Estimates for ideal, clean interfaces

With ML-r2SCAN+rVV10, we obtain for Be(0001) on W2B(101) (CuAl2 structure) (remark: this method has passed no lab check, and failed one on pairs that react) a work of separation of 4.6 J/m².
With ML-r2SCAN+rVV10, we obtain for the distrontium silicide (100)/rubidium tetrafluoroaluminate (100) interface a work of separation of 0.6 J/m².